Machine-learning estimates, not calculations

{"compound": "zinc-blende GaAs", "system": "magnesium substituting for gallium next to a copper interstitial", "method": "surrogate HSE06", "complex binding energy with E_F at mid-gap [eV]": 0.5}
{"compound": "CuAu-I ordered InGaAs2", "space_group": "P-4m2", "system": "nearest-neighbour pair of one I atom in place of a host As atom and a single Nb atom replacing Ga, an ordered alloy", "method": "ML-estimated HSE06", "remark": "shallow levels aren't counted", "location of ε(+1/0) above the valence band edge [eV]": 0.63}